Neural-network predictions for real and hypothetical materials:

Sc$_{20}$Te$_2$Se$_3$S$_{25}$(310) surface [Pbcn, #60], from the bulk band edges
functional: ML-HSE06
E$_{vac}$ − E$_{VBM}$: 5.8 eV

SbAs3Te6 [P21/m]
functional: ML-r2SCAN+rVV10
predicted electronic band gap: 0.4 eV

KAg$_2$Na$_3$ intermetallic [P6/mmm, #191]
functional: ML-r2SCAN
predicted electronic band gap: 0.0 eV

amorphous S65Sn35 oxide
functional: ML-r2SCAN+rVV10
remark: a learned potential made the glass
ΔE$_f$: -1.8 eV/atom

lithium copper aluminum sulfide LiCu$_3$Al$_4$S$_8$ [P$\bar{4}$, #81], (110) face
functional: ML-r2SCAN
surface energy: 0.6 J/m^2

CuZn on top of O-terminated diamond(001)
functional: ML-r2SCAN with HSE06 band edges
remark: this method failed a lab check
φ$_{Bn}$: 3.6 eV

K$_6$BaCaY$_6$Te$_{14}$ [Fmmm, #69], Sb substituting for Te (Sb$_{\mathrm{Te}}$), defect formation energy minimized over growth conditions
functional: ML-r2SCAN with HSE06 band edges
remark: further charges may be stable
formation energy ΔE$_f$ with the Fermi level at the center of the bandgap: 0.9 eV

Pr$_3$In$_2$Sn$_3$ intermetallic [Cmcm, #63], (110) face
functional: ML-r2SCAN
work function: 3.7 eV

Sb$_2$TeO$_6$ [P4$_2$/mnm, #136], neutral O vacancy (V$_{\mathrm{O}}$), O-rich limit
functional: ML-r2SCAN+U
energy of formation: 2.0 eV

barium strontium manganese selenide BaSrMnSe$_3$ [Cmcm, #63]
functional: ML-r2SCAN+rVV10
average linear thermal expansivity at T = 300 K: 14 10⁻⁶/K

Co$_2$MnSi(111) [Fm$\bar{3}$m] deposited on CoGa(111) [Pm$\bar{3}$m]
functional: ML-r2SCAN+rVV10
remark: this method failed a lab check
separation work: 5.3 J/m^2

amorphous Si82B18 oxynitride with 93% N
functional: ML-r2SCAN with HSE06's shift
remark: a learned potential made the glass; this method failed a lab check
predicted Tauc optical gap: 4.4 eV

monolayer PbI2 on PtTe
functional: ML-r2SCAN+rVV10 with HSE06 band edges
remark: this method failed a lab check
φ$_{Bn}$: 0.6 eV

calcium palladium antimonide CaPd$_5$Sb [R$\bar{3}$, #148], (11$\bar{2}$0) face
functional: ML-r2SCAN
surface energy: 1.2 J/m^2

Tl(0001)/calcite-structured MgCO$_3$(10$\bar{1}$4)
functional: ML-r2SCAN+rVV10 with HSE06 band edges
φ$_{Bn}$: 2.1 eV

VP on top of BeTe(110)
functional: ML-r2SCAN with HSE06 band edges
remark: this method failed a lab check
φ$_{Bn}$: 1.7 eV

Ti$_3$CO$_4$ [Cmcm, #63]
functional: ML-r2SCAN
remark: without LO-TO splitting
highest phonon wavenumber at q = 0 (without LO–TO splitting): 857 cm⁻¹

bismuth(V) fluoride [I4/m, #87], Zr substituting for Bi (Zr$_{\mathrm{Bi}}$)
functional: ML-HSE06
remark: further charges may be stable
acceptor ionization energy (-1/0): 2.6 eV

CuAg [Imma], neutral Cu vacancy, Cu-rich
functional: ML-r2SCAN
energy of formation: 0.7 eV

Pd$_4$InGa$_3$ intermetallic [R3, #146], (14$\bar{5}$0) face
functional: ML-PBEsol
surface energy: 1.3 J/m^2

AlAs/In0.125Al0.8125Ga0.0625As0.625Sb0.375 on InP(001)
functional: ML-HSE06+SOC
remark: this method failed a lab check
conduction-band edge of the second layer above that of the first layer: 0.4 eV

interface of InAsP (P content 56.25%) with ZnS$_{0.25}$Se$_{0.4375}$Te$_{0.3125}$, coherently strained to (110)-oriented InP
functional: ML-HSE06+SOC
remark: this method failed a lab check
conduction-band edge of the second layer above that of the first layer: 0.4 eV

Nb6Sn10As2P [I-43d]
functional: ML-r2SCAN+rVV10
enthalpy of formation: -0.2 eV/atom

Y2S3 [C2/m], (131) surface, from the bulk band edges
functional: ML-r2SCAN
E$_{vac}$ − E$_{VBM}$: 5.7 eV